Machine-learning estimates, not calculations

- Mo5Si3(110) (I4/mcm)/Ta2Se(001) (P4/nmm): estimated r2SCAN+rVV10 work of separation 1.18 J/m²
- Ti(0001) on IrO2(110) (rutile structure): estimated r2SCAN+rVV10 (remark: this method has passed no lab check, and failed one on pairs that react) work of separation 6.88 J/m²
- I4/mmm Sr2ZnN2(001) on P4/nmm SmSF(001): estimated r2SCAN+rVV10 work of separation 1.05 J/m²
- Li(110) bonded to Si-terminated W5Si3-structured W5Si3(110): estimated r2SCAN+rVV10 (remark: this method has passed no lab check, and failed one on pairs that react) work of separation 2.14 J/m²
- Ca(001) bonded to Sr-terminated orthorhombic perovskite-structured SrSnO3(010): estimated r2SCAN+rVV10 (remark: this method failed a lab check: a work of adhesion's change between two substrates) work of separation 1.05 J/m²
- AcH2(111) (Fm-3m)/TaO2(101) (P42/mnm): estimated r2SCAN+rVV10 work of separation 1.64 J/m²
- SrO(100) (Fm-3m)/AgCuS(010) (Cmcm): estimated r2SCAN+rVV10 work of separation 0.38 J/m²
- I4/m Nb21S8(100) on P4/nmm HfSiS(001): estimated r2SCAN+rVV10 work of separation 1.93 J/m²
- F-43m GaAs(110) on Fm-3m K2Te(110): estimated r2SCAN+rVV10 work of separation 0.5 J/m²
- Fm-3m Co2MnSi(110) on I4/mmm NbGa3(001): estimated r2SCAN+rVV10 work of separation 3.59 J/m²
- Si2N2O(100) (Cmc21)/K2Pt(110) (Fm-3m): estimated r2SCAN+rVV10 work of separation 2.08 J/m²
- CdS(0001)B (P63mc)/RbTbSe2(0001) (R-3m): estimated r2SCAN+rVV10 work of separation 0.56 J/m²
- P63mc Ru7B3(11-20) on P-3m1 Co2AlSi2(11-20): estimated r2SCAN+rVV10 work of separation 4.5 J/m²
- Ru5Si3(100) (Pbam)/ZrAl3(001) (I4/mmm): estimated r2SCAN+rVV10 work of separation 4.31 J/m²
- Nb3Pt(111) (Pm-3n)/Ho(0001) (P63/mmc): estimated r2SCAN+rVV10 work of separation 3.78 J/m²
- TiSi(001) (Pnma)/BiVO4(11-1) (C2/c): estimated r2SCAN+rVV10 (remark: this method failed a lab check: work of separation) work of separation 1.57 J/m²